# Values estimated by a neural network for possibly hypothetical materials (not simulated directly)

We ran ML-r2SCAN on AgBe2InSe4 in I-42m and found that its optical permittivity ε_opt is 6.77.